# Output of a DFT surrogate for real and hypothetical materials

* BTaO4 (space group P3121), In on O's site: ML-HSE06 (remark: further charges may be stable) transition level below conduction band (0/-1) 1.32 eV
* Zr2Pt2GaBi (space group I-42d, tetragonal), lanthanum substitutional on bismuth: ML-r²SCAN with HSE06 band edges (remark: further charges may be stable) transition level below conduction band (0/-1) 0.89 eV